Machine-learning estimates, not calculations

α-quartz SiO2, complex of one Si atom in an interstitial position and a single Si interstitial at nearest-neighbour separation | ML-estimated HSE06 | neutral complex dissociation energy: 3.19 eV
rock-salt MgO, single Ca atom replacing Mg in the first coordination shell of one Be atom in place of a host Mg atom | estimated HSE06 | binding energy (positive if they attract) (Fermi level at the valence band's top): 0.34 eV
o-HfO2 (Pca21), 1NN complex of Ba on the Hf sublattice with Lu on the Hf sublattice | ML-estimated HSE06 (remark: shallow levels aren't counted) | -1/-3 level relative to the VBM: 1.69 eV
monoclinic ZrO2, Ag_Zr-Ti_Zr pair | ML-estimated HSE06 | binding energy associated with Ag_Zr(+1) + Ti_Zr(+1) → Ag_Zr–Ti_Zr(+2): 0.18 eV
θ-Al2O3 (C2/m), C_O-O_i complex | ML-HSE06 | binding energy evaluated at mid-gap: 3.66 eV
beta-Si3N4, Ga on N's site next to P on Si's site | ML-estimated HSE06 | binding energy (positive if they attract) (Fermi level at the conduction band's bottom): 0.44 eV
alpha-quartz GeO2 (P3121), Al_Ge-S_O pair | ML-predicted HSE06 | binding energy of the +3 complex: 2.88 eV
4H-SiC, substitutional P on the Si sublattice paired with interstitial Cr | surrogate HSE06 (remark: shallow levels aren't counted) | ε(+2/+1) − E_V: 1.71 eV
anatase TiO2, nearest-neighbor pair of a P_Ti substitution and Ca substituting for Ti | surrogate HSE06 | binding energy (positive if they attract) (Ca_Ti(0) + P_Ti(+1) → Ca_Ti–P_Ti(+1)): 0.72 eV
bixbyite Sc2O3, Sb in interstitial configuration in charge state -1 | surrogate HSE06 | migration barrier: 1.24 eV
wurtzite GaN (P63mc), C_N-F_N complex | ML-HSE06 (remark: shallow levels aren't counted) | position of the +1/-1 level above the VBM: 3.03 eV
orthorhombic YF3, interstitial Co with charge +1 | ML-predicted r2SCAN | hopping barrier for long-range diffusion: 1.35 eV
bulk hexagonal BN, +1 state of Br_N with a neighbouring V_N | ML-predicted r2SCAN | migration barrier: 4.61 eV
zinc-blende ZnSe (F-43m), Ca on Zn's site next to N on Se's site | surrogate HSE06 | binding energy in the neutral charge state: 0.43 eV
bixbyite In2O3, Ag_In-Hf_In complex | estimated HSE06 | binding energy with pair and constituents neutral: 2.03 eV
diamond cubic Si (Fd3̄m, No. 227), substitutional N neighboring a vanadium interstitial | ML-HSE06 (remark: shallow levels aren't counted) | (0/+) charge transition level above the VBM: 0.54 eV
A-type La2O3, Mg on La's site next to interstitial Mn | estimated HSE06 | neutral-state association energy: 3.53 eV
zinc-blende CdTe, Ca_Cd substitution next to an O atom at an interstitial site | ML-HSE06 | binding energy (positive if they attract) (between neutral defects): 0.32 eV
wurtzite AlN (P63mc), Ba on Al's site next to Te on N's site | ML-estimated HSE06 | binding energy, neutral complex from neutral partners: 4.89 eV
monoclinic Ga2O3, nearest-neighbor pair of a Cu_i interstitial and S in place of one O atom | ML-HSE06 (remark: shallow levels aren't counted) | CBM-referenced depth of ε(+4/+2): 3.18 eV
rutile SnO2, Mg_Sn-F_i pair | estimated HSE06 | Fermi-level-dependent binding energy at the valence band's top: 0.88 eV
diamond, Si on the C site paired with a C_i interstitial | ML-HSE06 | neutral complex dissociation energy: 1.21 eV
zinc-blende GaAs, nearest-neighbor pair of a Li interstitial and the As vacancy | ML-HSE06 | binding energy at E_F = mid-gap: 0.56 eV
fluorite CaF2, P_F-Na_i complex | estimated HSE06 | binding energy of the pair in charge state -1: 1.58 eV
2H-MoS2 (P63/mmc), single N interstitial next to Cl at an interstitial site | ML-predicted HSE06 (remark: shallow levels aren't counted) | transition level below conduction band (+2/+1): 1.35 eV
ZnTe (F-43m), Ru migration by the interstitial mechanism, zinc-blende, charge +1 | surrogate r2SCAN | rate-limiting migration barrier: 0.73 eV
rhombohedral LaAlO3, nearest-neighbour pair of substitutional Nb on the La site and one Ni atom in an interstitial position | ML-predicted HSE06 | binding energy of the pair in charge state +4: 0.1 eV
wurtzite BeO, C on Be's site next to Lu on Be's site | surrogate HSE06 (remark: shallow levels aren't counted) | ε(-3/-5) referenced to the valence band edge: 9.24 eV
zinc-blende InP, Cl at an interstitial site and the N-on-P substitution on neighbouring sites | ML-predicted HSE06 (remark: shallow levels aren't counted) | +1/-1 level relative to the VBM: 0.95 eV
bulk 2H-WS2, Mg_W-Sn_W complex | ML-estimated HSE06 | charge-neutral pair binding energy: 0.66 eV
zinc-blende AlAs (F-43m), substitutional Ca on the Al site and In substituting for Al side by side | estimated HSE06 (remark: shallow levels aren't counted) | 0/-1 charge-state transition energy above the VBM: 0.3 eV